{"compound": "La4Hf2Sb3N4", "space_group": "R3m", "method": "ML-HSE06 hybrid DFT", "estimated band gap [eV]": 0.00}
{"compound": "Ra₅Sb₂O₂", "space_group": "Ima2", "method": "ML-G0W0 with spin-orbit coupling", "estimated band gap [eV]": 1.68}
{"compound": "Na₄GaCr₃O₈", "space_group": "R3̄m", "method": "ML-HSE06 hybrid DFT", "estimated band gap [eV]": 4.83}
{"compound": "Ba₆Bi₅Pd₅Pb₄O₃₀", "space_group": "P2/c", "method": "ML-HSE06 hybrid DFT", "estimated band gap [eV]": 0.00}
{"compound": "Ca₂SeS", "space_group": "P4̄m2", "method": "ML-DD-r2SCANH with spin-orbit coupling", "estimated band gap [eV]": 4.84}
{"compound": "Sr3SnO4(O2)", "space_group": "P21/c", "method": "ML-HSE06 hybrid DFT", "estimated band gap [eV]": 4.44}
{"compound": "Cs4Np3TaN8", "space_group": "R-3m", "method": "ML-HSE06 hybrid DFT", "estimated band gap [eV]": 1.28}
{"compound": "C₄H₅O₃F₃", "space_group": "C2", "method": "ML-DD-RSH-CAM with spin-orbit coupling", "estimated band gap [eV]": 10.64}